Surrogate-model predictions

At the estimated r2SCAN+rVV10 level, cubic PbS(100) on orthorhombic Sr3Sn2O7(100) shows a work of interfacial separation of 1.15 J/m^2. At the estimated r2SCAN+rVV10 level, fcc Cu(100) on monoclinic ZnV2O6(10-1) (remark: this method failed a lab check: work of separation) shows a work of interfacial separation of 1.18 J/m^2. At the estimated r2SCAN+rVV10 level, P63/mmc Ti(0001) on Pnnm Bi2O2S(021) (remark: this method failed a lab check: work of separation) shows a work of interfacial separation of 3.93 J/m^2. At the estimated r2SCAN+rVV10 level, rhombohedral Ni3S2(10-11) on cubic PbTe(100) (remark: this method failed a lab check: work of separation) shows a work of interfacial separation of 0.65 J/m^2. According to estimated r2SCAN+rVV10, F-43m BeS(110) on Pnma LaYO3(100) has a work of interfacial separation of 1.64 J/m^2. At the estimated r2SCAN+rVV10 level, hexagonal WC(10-11) on cubic LuS(100) shows a work of interfacial separation of 2.96 J/m^2. At the estimated r2SCAN+rVV10 level, cubic Ni3Ge(110) on trigonal MgI2(0001) (remark: this method failed a lab check: work of separation) shows a work of interfacial separation of 0.84 J/m^2. At the estimated r2SCAN+rVV10 level, I-42d CuPN2(100) on Pnma GeSe(100) shows a work of interfacial separation of 1.72 J/m^2. At the estimated r2SCAN+rVV10 level, Im-3m Nb(110) on Pbam Ca2SnO4(101) (remark: this method failed a lab check: work of separation) shows a work of interfacial separation of 2.2 J/m^2. At the estimated r2SCAN+rVV10 level, Fm-3m Mg2Si(111) on P63/mmc BN(0001) shows a work of interfacial separation of 0.37 J/m^2. According to estimated r2SCAN+rVV10, rhombohedral Bi(0001) on orthorhombic BaGeO3(001) (remark: this method failed a lab check: work of separation) has a work of interfacial separation of 0.3 J/m^2. According to estimated r2SCAN+rVV10, cubic ScSe(100) on tetragonal Ta5Ge3(110) has a work of interfacial separation of 1.91 J/m^2. According to estimated r2SCAN+rVV10, D03 LaMg3(111) on tetragonal BaO2(001) (remark: this method failed a lab check: work of separation) has a work of interfacial separation of 3.69 J/m^2. At the estimated r2SCAN+rVV10 level, tetragonal Co2B(101) on wurtz-stannite Cu2HgSiS4(010) (remark: this method failed a lab check: work of separation) shows a work of interfacial separation of 1.58 J/m^2. At the estimated r2SCAN+rVV10 level, the SrMoO4(001) (scheelite type)/Cu3Au(111) interface (remark: this method failed a lab check: a work of adhesion's change between two substrates) shows a work of separation (WoS) of 0.59 J/m^2. At the estimated r2SCAN+rVV10 level, cubic Pd16S7(110) on hexagonal Zr(10-11) shows a work of interfacial separation of 4.43 J/m^2. According to estimated r2SCAN+rVV10, fcc Ag(110) on α-Ga(001) has a work of interfacial separation of 1.61 J/m^2. According to estimated r2SCAN+rVV10, Fm-3m Al(100) on Fd-3m Gd2Ti2O7(100) (remark: this method failed a lab check: work of separation) has a work of interfacial separation of 1.37 J/m^2. At the estimated r2SCAN+rVV10 level, the LaAlO3(11−20) (rhombohedral perovskite type)/Au(001) interface (remark: this method failed a lab check: a work of adhesion's change between two substrates) shows a work of separation (WoS) of 0.88 J/m^2. According to estimated r2SCAN+rVV10, tetragonal CrO2(110) on cubic GeTe(100) (remark: this method failed a lab check: work of separation) has a work of interfacial separation of 1 J/m^2. According to estimated r2SCAN+rVV10, orthorhombic ScGe2(021) on orthorhombic RbO(001) (remark: this method failed a lab check: work of separation) has a work of interfacial separation of 0.45 J/m^2. According to estimated r2SCAN+rVV10, P63/m Nb3S4(11-20) on Pnma ZrGe(010) has a work of interfacial separation of 1.47 J/m^2. According to estimated r2SCAN+rVV10, orthorhombic W2C(101) on half-Heusler LiAlSi(110) (remark: this method failed a lab check: work of separation) has a work of interfacial separation of 3.09 J/m^2. At the estimated r2SCAN+rVV10 level, trigonal PtSe2(0001) on pyrochlore Bi2Ru2O7(111) shows a work of interfacial separation of 0.87 J/m^2.